Si(111) with a Sn4As3 overlayer by ML-DFT (r2SCAN) -> interface energy 0.5 J/m²
CuYS2 (space group P2/m) by ML-hybrid DFT (HSE06) -> estimated band gap 2.1 eV
HfCoRh2 (space group P4/mmm), neutral Hf vacancy, Hf-rich by ML-DFT (r2SCAN) -> defect formation energy 4.8 eV
marcasite-type CuSe2(010)/c-BN(110) interface by ML-r2SCAN+rVV10 with HSE06 band edges (remark: this method failed a lab check) -> electron barrier 3.3 eV
orthorhombic MoO3(100) with a palmierite-type Sr3V2O8(01-12) overlayer by ML-r2SCAN+rVV10 (remark: this method failed a lab check) -> work of separation 0.4 J/m²
cubic Sr3SiGe2Pt3 (space group P213) by ML-r2SCAN+rVV10 -> energy of formation -1.0 eV/atom
trigonal Fe6C (space group P-31m) by ML-DFT (r2SCAN) -> energy of formation 0.1 eV/atom
Cu(Sr) alloy at 750 K by ML-DFT (r2SCAN) -> free energy of segregation to grain boundaries -1.9 eV
tetragonal Ra3FeNbO7 (space group I4mm), (100) slab by ML-r2SCAN+U -> surface energy 0.9 J/m2
Na2Rh2SnO6 (space group C2/m), neutral O vacancy, O-rich by ML-DFT (r2SCAN) -> defect formation energy 3.6 eV
amorphous Si-Sb-As (14 at.% Sb and 11 at.% As, balance Si) by ML-r2SCAN with HSE06's shift (remark: a learned potential made the glass; this method failed a lab check) -> estimated Tauc gap 1.0 eV
monoclinic Ba2Rh2Sb (space group C2/c), (101) slab by an ML model of the study of adsorption in HSE06+D4 (starting from r2SCAN's structures) -> adsorption energy of S by HSE06+D4 -2.8 eV
tetragonal La9Sc3In2Bi2 (space group P4/mmm) by ML-DFT (r2SCAN) -> shear modulus 24 GPa
orthorhombic Ga5Sn (space group Cmmm) by ML-DFT (r2SCAN) -> energy of formation 0.2 eV/atom
AlN(0001) with a LaSn3 overlayer by ML-r2SCAN with HSE06 band edges (remark: this method failed a lab check) -> electron barrier 2.3 eV
SrHf0.5Ge0.5O3/La0.5Bi0.5ScO3 heterojunction, strained to LaScO3 (001) by an ML model of a dielectric-dependent hybrid + spin-orbit coupling (remark: this method failed a lab check) -> hole barrier from the first layer into the second -1.2 eV
amorphous barium titanium phosphorus oxide (Ba0.6Ti0.21P0.19O1.495) by ML-r2SCAN+rVV10 (remark: a learned potential made the glass) -> density 4.7 g/cm³
monolayer GaTe on ZrTe2 by ML-r2SCAN+rVV10 with HSE06 band edges (remark: this method failed a lab check) -> electron barrier 1.4 eV
monoclinic CaMg2PaAg3 (space group Pm) by ML-DFT (r2SCAN) -> plasma frequency 2.9 eV
amorphous Fe3Zr by ML-DFT (r2SCAN) (remark: a learned potential made the glass) -> density 7.4 g/cm³
In0.125Ga0.875As0.5625Sb0.4375/Zn0.5625Cd0.3125Mg0.125S0.625Se0.375 on InP(001) by ML-HSE06 + spin-orbit coupling (remark: this method failed a lab check) -> electron barrier from the first layer into the second 0.1 eV
c-BN(110) with a cubic ScPt3(111) overlayer by ML-r2SCAN+rVV10 (remark: this method failed a lab check) -> work of separation 1.8 J/m²
Fm-3m Mg2Si(110) on Cmcm La3TaO7(001), fit 2 by ML-r2SCAN+rVV10 (remark: this method failed a lab check) -> work of separation 1.4 J/m²
W2PbO7 (space group P63/mcm) by ML-r2SCAN+rVV10 -> estimated band gap 2.6 eV
amorphous tin zirconium gallium zinc oxide (Sn0.53Zr0.19Ga0.19Zn0.09O1.815) by ML-r2SCAN+rVV10 (remark: a learned potential made the glass) -> density 6.1 g/cm³
monoclinic Cs5SiBiAs2 (space group P21/m), (101) slab by ML-DFT (r2SCAN) -> ionization energy 1.7 eV
tetragonal Y3Zn2 (space group P4/mbm), (110) slab by ML-DFT (r2SCAN) -> work function 3.2 eV
rhombohedral MoB2-type MoB2(10−14) covered by Ce(001) by ML-r2SCAN+rVV10 (remark: this method failed a lab check) -> work of separation 3.6 J/m²
tetragonal Zr3Ti2Mn3Nb2B18I2 (space group P4/nmm) by ML-DFT (r2SCAN) -> plasma energy in r2SCAN 2.8 eV
PbHfO3/KNbO3 heterojunction, strained to Ba0.5Pb0.5SnO3 (001) by an ML model of a dielectric-dependent hybrid + spin-orbit coupling (remark: this method failed a lab check) -> hole barrier from the first layer into the second 0.5 eV
In0.5Ga0.5Sb/In0.875Ga0.125As0.8125Sb0.1875 on InAs(001) by ML-HSE06 + spin-orbit coupling (remark: this method failed a lab check) -> electron barrier from the first layer into the second -0.8 eV
Sn4Te3Se (space group R3m) by ML-r2SCAN and r2SCAN+rVV10 -> static permittivity 108